These calculated values have been blurred a little, so none is exact

[approximate HSE06] IGZO (InGaZnO₄) (P2/m, no. 10), vacancy-Zn pair (V_{In}–Zn_{Ga}), ordered alloy structure (remark: Zn_Ga–v_In can rearrange into a lower defect): pair binding energy for Zn_{Ga}[1-] + V_{In}[2-] → (Zn_{Ga}–V_{In})[3-] (positive = bound) = -0.79 eV
[approximate HSE06] monoclinic ZrO2 (P21/c), Ca on Zr's site next to Ti on Zr's site: pair binding energy for Ca_{Zr}[2-] + Ti_{Zr}[1-] → (Ca_{Zr}–Ti_{Zr})[3-] (positive = bound) = 0.22 eV
[approximate HSE06] hexagonal gallium nitride, vacancy-Si pair (V_{Ga}–Si_{Ga}): pair binding energy for Fermi energy at the conduction band edge (positive = bound) = 1.4 eV
[approximate HSE06] wurtzite AlN (P63mc), Ti on Al's site next to Y on Al's site: pair binding energy for Fermi energy at the valence band edge (positive = bound) = 0.12 eV
[approximate HSE06] ordered Hf₀.₅Zr₀.₅O₂ (Pc, no. 7), O-W pair (Oᵢ–W_{Hf}), ordered alloy structure: pair binding energy for neutral defects (positive = bound) = 2.51 eV
[approximate HSE06] 4H-silicon carbide, S-O pair (S_{C}–O_{C}): pair binding energy for O_{C}[0] + S_{C}[0] → (O_{C}–S_{C})[0] (positive = bound) = 0.75 eV
[approximate HSE06] HfO2 (Pca21), Ti on Hf's site next to a vacancy of O (remark: the host may rearrange around Ti_Hf(+2)): pair binding energy for Fermi level at the host's own trapped hole's level (positive = bound) = 0.53 eV
[approximate HSE06] quartz (silica) (P3₂21, no. 154), Ga-C pair (Ga_{Si}–C_{O}) (remark: C_O–Ga_Si can rearrange into a lower defect): pair binding energy for C_{O}[1-] + Ga_{Si}[1-] → (C_{O}–Ga_{Si})[2-] (positive = bound) = -0.9 eV
[approximate HSE06] C (Fd-3m), Mg on C's site next to Mg on C's site: pair binding energy for Fermi energy at mid-gap (positive = bound) = 4.04 eV
[approximate HSE06] bixbyite indium oxide, Zr-Zr pair (Zr_{In}–Zr_{In}): pair binding energy for neutral defects (positive = bound) = -0.23 eV
[approximate HSE06] zirconium silicate (ZrSiO₄) (I4₁/amd, no. 141), vacancy-F pair (V_{Zr}–F_{O}): pair binding energy for F_{O}[1+] + V_{Zr}[2-] → (F_{O}–V_{Zr})[1-] (positive = bound) = 2.04 eV
[approximate HSE06] β-gallium oxide (C2/m, no. 12), vacancy-N pair (V_{Ga}–N_{O}) (remark: N_O–v_Ga can rearrange into a lower defect; v_Ga can rearrange into a lower defect): pair binding energy for neutral defects (positive = bound) = 3.06 eV
[approximate HSE06] hafnium silicate (HfSiO₄) (I4₁/amd, no. 141), H-vacancy pair (Hᵢ–V_{Si}) (remark: the host may rearrange around v_Si–H_i(+1); v_Si(0) can rearrange into a lower defect; v_Si can rearrange into a lower defect): pair binding energy for V_{Si}[0] + Hᵢ[1+] → (V_{Si}–Hᵢ)[1+] (positive = bound) = 2.91 eV
[approximate HSE06] 2H-MoS2 (P63/mmc), F on S's site next to F on S's site: pair binding energy for F_{S}[1-] + F_{S}[0] → (F_{S}–F_{S})[1-] (positive = bound) = 0.67 eV
[approximate HSE06] alpha-alumina, Y-C pair (Y_{Al}–C_{Al}): pair binding energy for C_{Al}[0] + Y_{Al}[0] → (C_{Al}–Y_{Al})[0] (positive = bound) = 0.46 eV
[approximate HSE06] beta-silicon nitride, Si-B pair (Si_{N}–B_{Si}) (remark: B_Si–Si_N(-2) can rearrange into a lower defect; B_Si–Si_N can rearrange into a lower defect): pair binding energy for B_{Si}[1-] + Si_{N}[1-] → (B_{Si}–Si_{N})[2-] (positive = bound) = 0.42 eV